These calculated values have been blurred a little, so none is exact

crystal; symmetry; system; method; result
monoclinic HfO2; P21/c; C on O's site next to a vacancy of O; approximate DFT-HSE06; ε(2-/-) − E_v 5.07 eV
θ-Al2O3; C2/m; magnesium–silicon defect pair (Mg_Al–Si_Al); approximate DFT-HSE06; E_bind for Mg_Al^{-} + Si_Al^{+} → (Mg_Al–Si_Al)^{0} (energy cost of separating the pair) 0.57 eV